AlB2(10-11) deposited on TiC(100) / ML-r2SCAN+rVV10 / smallest cross-interface atomic separation: 1.65 Å
K3SF [C2/m, No. 12] / ML-r2SCAN meta-GGA / 12 component of the elastic stiffness tensor in Voigt notation: 16 GPa
Cs5TlSe2S2O15 [P-1, No. 2] / ML-r2SCAN shifted to the HSE06 gap / estimated optical absorption onset relative to Eg: 0.284 eV
Cu2VO3(AsO4) [Cm, No. 8] / ML-r2SCAN meta-GGA / 33 component of the elastic stiffness tensor in Voigt notation: 142 GPa